formula & theory & remark & electron barrier from the first layer into the second [eV] \\
\hline
InAs/Al0.6875Ga0.3125As0.125P0.875 on GaAs(001) & ML-HSE06 + spin-orbit coupling & this method failed a lab check & 0.53 \\
In0.1875Al0.6875Ga0.125P/ZnSe0.6875Te0.3125 on GaAs(001) & ML-HSE06 + spin-orbit coupling & this method failed a lab check & 0.22 \\
In0.0625Al0.9375As/Si0.6875Ge0.1875Sn0.125 on In0.82Al0.18As(001) & ML-HSE06 + spin-orbit coupling & this method failed a lab check & -0.52 \\
Ge/In$_{0.125}$Ga$_{0.875}$As$_{0.5}$P$_{0.5}$ interface grown on GaP(110) & ML-HSE06 + spin-orbit coupling & this method failed a lab check & 0.31 \\
Cd0.875Mg0.125S/In0.875Al0.125P on GaAs(001) & ML-HSE06 + spin-orbit coupling & this method failed a lab check & 0.45 \\
Ga$_{0.5}$Al$_{0.5}$N/Al$_{0.75}$In$_{0.25}$N interface grown on Al$_{0.1875}$Ga$_{0.8125}$N(0001) & ML-HSE06 + spin-orbit coupling & this method failed a lab check & -0.55 \\
GaSb$_{0.6875}$As$_{0.3125}$/Al$_{0.1875}$In$_{0.8125}$As interface grown on GaSb(001) & ML-HSE06 + spin-orbit coupling & this method failed a lab check & -0.30 \\
GaP/In$_{0.125}$Ga$_{0.875}$As$_{0.875}$Sb$_{0.125}$ interface grown on InP(001) & ML-HSE06 + spin-orbit coupling & this method failed a lab check & -0.20 \\
Zn$_{0.875}$Cd$_{0.125}$O/Mg$_{0.25}$Cd$_{0.0625}$Zn$_{0.6875}$O interface grown on Mg$_{0.125}$Zn$_{0.875}$O(10$\bar{1}$0) & ML-HSE06 + spin-orbit coupling & this method failed a lab check & 0.44 \\
GaP/Al$_{0.875}$In$_{0.125}$P interface grown on GaAs$_{0.1875}$P$_{0.8125}$(001) & ML-HSE06 + spin-orbit coupling & this method failed a lab check & -0.46 \\
Ga$_{0.625}$Al$_{0.375}$As/Ga$_{0.4375}$Al$_{0.5625}$As interface grown on AlP$_{0.875}$Sb$_{0.125}$(001) & ML-HSE06 + spin-orbit coupling & this method failed a lab check & -0.13 \\
Ga$_{0.4375}$In$_{0.5625}$As/Al$_{0.1875}$Ga$_{0.8125}$As$_{0.625}$Sb$_{0.375}$ interface grown on InP(001) & ML-HSE06 + spin-orbit coupling & this method failed a lab check & 0.55 \\
Mg$_{0.5}$Cd$_{0.5}$Te/CdS$_{0.1875}$Se$_{0.3125}$Te$_{0.5}$ interface grown on CdTe(001) & ML-HSE06 + spin-orbit coupling & this method failed a lab check & -0.88 \\
Ga$_{0.875}$In$_{0.125}$As/Al$_{0.3125}$Ga$_{0.6875}$As$_{0.0625}$P$_{0.9375}$ interface grown on Al$_{0.0625}$Ga$_{0.9375}$P(001) & ML-HSE06 + spin-orbit coupling & this method failed a lab check & 0.06 \\
In0.1875Ga0.8125As/Hg0.5Zn0.5S on GaAs(110) & ML-HSE06 + spin-orbit coupling & this method failed a lab check & -0.58 \\
Ga$_{0.875}$In$_{0.125}$As/In$_{0.5625}$Ga$_{0.4375}$As$_{0.3125}$P$_{0.6875}$ interface grown on GaAs(001) & ML-HSE06 + spin-orbit coupling & this method failed a lab check & 0.09 \\
Ga$_{0.9375}$Al$_{0.0625}$Sb/Al$_{0.625}$In$_{0.375}$Sb interface grown on InP(001) & ML-HSE06 + spin-orbit coupling & this method failed a lab check & -0.06 \\
Ge$_{0.25}$Si$_{0.75}$/Si interface grown on Si$_{0.03125}$Ge$_{0.96875}$(001) & ML-HSE06 + spin-orbit coupling & this method failed a lab check & -0.20 \\
AlP$_{0.0625}$As$_{0.9375}$/AlP interface grown on GaAs$_{0.1875}$P$_{0.8125}$(001) & ML-HSE06 + spin-orbit coupling & this method failed a lab check & -0.15 \\
In$_{0.75}$Ga$_{0.25}$As$_{0.4375}$P$_{0.5625}$/Ga$_{0.0625}$Al$_{0.9375}$P interface grown on GaAs(001) & ML-HSE06 + spin-orbit coupling & this method failed a lab check & 0.01 \\
GaAs0.5P0.5/AlAs0.6875P0.3125 on Ge(001) & ML-HSE06 + spin-orbit coupling & this method failed a lab check & -0.30 \\
In$_{0.8125}$Al$_{0.1875}$As$_{0.5}$Sb$_{0.5}$/Ga$_{0.9375}$In$_{0.0625}$Sb interface grown on InP(001) & ML-HSE06 + spin-orbit coupling & this method failed a lab check & 0.43 \\
Ge$_{0.90625}$Si$_{0.09375}$/Ge$_{0.28125}$Si$_{0.71875}$ interface grown on Si(001) & ML-HSE06 + spin-orbit coupling & this method failed a lab check & -0.26 \\
Mg$_{0.1875}$Zn$_{0.8125}$Se/Zn$_{0.8125}$Cd$_{0.1875}$S$_{0.3125}$Se$_{0.6875}$ interface grown on GaAs(001) & ML-HSE06 + spin-orbit coupling & this method failed a lab check & -0.20 \\